Approximate values from a learned model for real and hypothetical materials

Within an ML model of the study of a defect (r2SCAN+rVV10, against HSE06's band edges), an interstitial Cr atom in indium arsenide (InAs) in F-43m, No. 216 (remark: further charges may be stable) is found to have a formation energy of the defect with the Fermi level at mid-gap, under growth conditions that favour it of 1.52 eV.
The (0001) surface of Ni2Si3 in P-3m1 was studied in ML-RPBE, where its *CO adsorption energy ΔE from RPBE equals -0.40 eV.
a film of Bi2O3(010) on Ba2ZrO4(001) was studied in ML-r2SCAN+rVV10 with HSE06 band edges, where its valence band discontinuity ΔEv (positive if higher in Bi2O3) equals 0.31 eV.
The (101) facet of silver magnesium titanium selenide (Ag2MgTiSe4) in I-4, No. 82 was studied in ML-r2SCAN+rVV10, where its E_surf equals 0.49 J/m2.
Within ML-PBEsol, MgNiRh in Imma is found to have a bulk modulus of 158 GPa.
Within ML-r2SCAN, a-ZrO2 with a crystalline NbRh metal gate (remark: a learned potential made the glass) is found to have an unrelaxed Wad of 3.57 J/m2.
The (11-20) facet of yttrium chromium nitride (YCrN3) in R3c, No. 161 was studied in ML-r2SCAN, where its E_surf equals 1.25 J/m2.
Se on a lattice site in Ge in Fd-3m, No. 227 was studied in ML-r2SCAN with HSE06 band edges (remark: further charges may be stable), where its (+/0) donor level above the valence band equals 0.55 eV.
Y4NiPd3 in P3m1 was studied in ML-r2SCAN, where its intraband plasma frequency equals 3.74 eV.
Within ML-r2SCAN, Ru63Ir intermetallic in Fmm2, No. 42 is found to have a predicted band gap Eg of 0.00 eV.
TiN(001)/Y2SiO5(−111) (X2 oxyorthosilicate structure) was studied in ML-r2SCAN+rVV10 with HSE06 band edges, where its electron injection barrier equals 2.01 eV.
ZrIr3 on a GaP(001) substrate was studied in ML-r2SCAN with HSE06 band edges (remark: this method failed a lab check), where its electron injection barrier equals 1.01 eV.